Y<sub>3</sub>Ni<sub>2</sub>Ag (R-3, no. 148) by ML-HSE06 → estimated VBM–CBM gap 0.00 eV
terbium (0001)/vanadium (110) junction, fit 4 by ML-r²SCAN+rVV10 (remark: this method failed a lab check) → work of separation (WoS) 3.31 J/m²
4H-SiC with a Si<sub>0.8</sub>Hf<sub>0.2</sub>O<sub>1.45</sub>N<sub>0.36</sub> overlayer by ML-r²SCAN with hybrid band edges (remark: a learned potential made the glass; this method failed a lab check) → ΔE<sub>c</sub> (insulator relative to the semiconductor) 2.14 eV
ordered Ga<sub>0.5</sub>Al<sub>0.5</sub>As (I-42d, no. 122), arsenic self-interstitial by ML-r²SCAN with HSE06 band edges (remark: further charges may be stable) → (0/1-) thermodynamic transition level above the valence band edge 1.07 eV
germanium selenide monolayer/copper (100) interface by ML-r²SCAN+rVV10 with HSE06 band edges (remark: this method failed a lab check) → Schottky barrier to the conduction band 0.81 eV
RhZn<sub>16</sub>Sn<sub>15</sub>As<sub>24</sub>N<sub>8</sub> (P1, no. 1) by ML-HSE06 → estimated VBM–CBM gap 0.09 eV
a-In<sub>0.3</sub>Mg<sub>0.27</sub>Si<sub>0.24</sub>B<sub>0.19</sub>O<sub>1.485</sub> by ML-r²SCAN+rVV10 (remark: a learned potential made the glass) → Young modulus 90 GPa
iron (110) contact on indium vanadate (010) by ML-r²SCAN+rVV10 with HSE06 band edges (remark: this method failed a lab check) → Schottky barrier to the conduction band 1.20 eV
Zn<sub>2</sub>Y<sub>2</sub>O<sub>5</sub> (R3m, no. 160) by ML-HSE06 (remark: without LO-TO splitting) → highest-frequency Γ mode without LO–TO splitting 669 cm-1
La27Ir17Au (P1), (01-1) surface by ML-r2SCAN → surface formation energy 0.78 J/m²
Ce<sub>6</sub>Si<sub>3</sub>C<sub>3</sub>N<sub>10</sub> (P-6, no. 174) by ML-r2SCAN → B<sub>0</sub> 122 GPa
amorphous Hf65Al35 oxynitride with 15% N by ML-r²SCAN+rVV10 (remark: a learned potential made the glass) → Young modulus 160 GPa